| Formula | Symmetry | Method | Poisson ratio |
|---|---|---|---|
| tetragonal La8GeSb5 | I-4 | ML-r2SCAN+rVV10 | 0.283 |
| tetragonal V4WRh5 | P4/mmm | ML-DFT-r2SCAN | 0.309 |
| triclinic CaAg2SnTeS3 | P1 | ML-r2SCAN+rVV10 | 0.369 |
| tetragonal Ce2PdAg | P4/mmm | ML-DFT-r2SCAN | 0.378 |
| rhombohedral Co2Ni2Cu | R3m | ML-DFT-r2SCAN | 0.311 |
| hexagonal RbPrS2 | P63/mmc | ML-r2SCAN+rVV10 | 0.256 |
| MgAu2F8 | P21/c | ML-r2SCAN+U | 0.255 |
| monoclinic Si2O2P3 | C2/c | ML-DFT-r2SCAN | 0.217 |
| rhombohedral Cr3Ga12CuP2 | R-3m | ML-r2SCAN+rVV10 | 0.262 |
| hexagonal YCo2Pt3 | P6/mmm | ML-DFT-r2SCAN | 0.310 |
| tetragonal Al3Ga2Te4 | P4mm | ML-DFT-r2SCAN | 0.269 |
| tetragonal Co3Cu5In16 | I4/mmm | ML-DFT-r2SCAN | 0.296 |